ML estimates for real and hypothetical materials.

[ML-r2SCAN meta-GGA] VRh2Ga2 [I4/mmm]: lightness in the CIE L*a*b* color space = 79
[ML-r2SCAN meta-GGA] La6MoO12 [R-3]: below-gap reflectance = 0.13
[ML-HSE06 + spin-orbit coupling] Hg0.125Cd0.875S0.625Se0.375/MgSe0.6875Te0.3125 on InP(001): estimated band gap E_g of MgSe0.6875Te0.3125 = 2.6 eV
[ML-r2SCAN meta-GGA] CaAu2Cl8 [Pm-3n], T/K = 300: phonon thermal conductivity = 0.6 W/(m K)
[ML-r2SCAN meta-GGA] CaMn5Ga2 [Immm]: modulus of elasticity = 102 GPa
[ML-r²SCAN+U] C4H8CoO7 [P-1], at 300 K: lattice thermal diffusivity = 1.1 mm²/s
[ML-r²SCAN+U] Cs3Te3V4O16 [P-1]: relative change in magnetic moment per unit volumetric strain, (dM/M)/(dV/V) = 0.0
[ML-r²SCAN+rVV10] Cu(001) coating on MgF2(100): interfacial spacing d = 2.3 Å